Machine-learning estimates, not calculations

| Compound | Space group | System | Functional | Remark | Result |
|---|---|---|---|---|---|
| cubic diamond (carbon) | - | interstitial H adjacent to interstitial K | estimated hybrid DFT (HSE06) | shallow levels aren't counted | transition level ε(2+/1+) measured down from the CBM 4.77 eV |
| wurtzite aluminum nitride | - | Fe substitutional on Al adjacent to an O substitutional on N | surrogate hybrid DFT (HSE06) | shallow levels aren't counted | transition level ε(0/2−) measured down from the CBM 0.18 eV |
| monoclinic hafnium dioxide | P2_1/c | Nb substitutional on Hf adjacent to a P substitutional on Hf | ML-estimated hybrid DFT (HSE06) | shallow levels aren't counted | transition level ε(2−/4−) measured down from the CBM 0.49 eV |
| alpha-quartz GeO2 | P3121 | interstitial Cu next to interstitial Fe | surrogate hybrid DFT (HSE06) | shallow levels aren't counted | transition level ε(2+/1+) measured down from the CBM 2.59 eV |